Estimates, from a fitted model

For each compound: ML-estimated melting point [K]; ML-estimated Debye temperature [K]; ML-estimated modulus of compression [gigapascals]
K3BO3: 1100, 300, 38.6
EuPt2Bi10: 770, 120, 54
TiMg2: 1200, 410, 59
Fe₄Co₁₃: 1700, 440, 173
NiAsIr: 1500, 300, 201
In₀.₈₈₀₇Ga₀.₀₄₆₄Te: 900, 160, 28.5
CaCdGeSe₄: 1100, 210, 37.5
TlPb₂Br₅: 650, 110, 18.8
CsYF₄: 1200, 260, 42.5
HfRh₂: 2100, 300, 215
KSnCl₃: 530, 170, 16.7
AlCu₂ (space group Fd3̄m): 1200, 380, 127
Sr₅Zn₇P₈: 1600, 350, 64
Zn₂AsCl: 1100, 230, 41.5
FeN₂O₄: 590, 310, 31.4
RbSrF3: 1400, 290, 42.7
In0.14Ga0.86N (space group P63mc): 2000, 570, 181
FePPt: 1300, 300, 209
CsBaCl3: 1100, 170, 21.1
Sn₇Fe₃: 1100, 290, 90
ZrSe2Br12: 460, 120, 9.8
Zn₂Sn: 600, 250, 57
La₂B₄Ir₃: 2100, 310, 174
PdB₂: 1600, 490, 225
NbCl₃: 820, 220, 23.3